Surrogate-model predictions

crystal & theory & remark & W$_{sep}$ [J/m²] \\
\hline
Ni$_{2}$Si(001)/YNi$_{2}$(100) interface & estimated r2SCAN+rVV10 & - & 3.6 \\
Ca(111)/antifluorite-structured Na$_{2}$O(111) & estimated r2SCAN+rVV10 & this method failed a lab check: a work of adhesion's change between two substrates & 0.4 \\
LuPd(110)/Ar(110) interface & estimated r2SCAN+rVV10 & this method failed a lab check: work of separation & 0.1 \\
V(110) on Sc2Si2O7(110) (thortveitite structure) & estimated r2SCAN+rVV10 & this method failed a lab check: a work of adhesion's change between two substrates & 1.7 \\
Cmc21 MoP2(010) on Pm-3m TiRe(110) & estimated r2SCAN+rVV10 & - & 3.6 \\
ZrNi$_{3}$(0001)/TbMg(110) interface & estimated r2SCAN+rVV10 & - & 3 \\
cubic ZrO$_{2}$(111)/BaHCl(001) interface & estimated r2SCAN+rVV10 & - & 0.5 \\
Nb$_{3}$Si$_{2}$(110)/Ge$_{4}$As$_{2}$Te$_{7}$(0001) interface & estimated r2SCAN+rVV10 & this method failed a lab check: work of separation & 1.7 \\
MgI$_{2}$(01-11)/MgSc$_{2}$S$_{4}$(110) interface & estimated r2SCAN+rVV10 & - & 0.5 \\
MnPt(101)/BaSe(100) interface & estimated r2SCAN+rVV10 & this method failed a lab check: work of separation & 1.1 \\
CuGaTe$_{2}$(110)/ZnSnAs$_{2}$(110) interface & estimated r2SCAN+rVV10 & - & 1.2 \\
NdGa$_{2}$(10-11)/cubic CdS(110) interface & estimated r2SCAN+rVV10 & this method failed a lab check: work of separation & 1.4 \\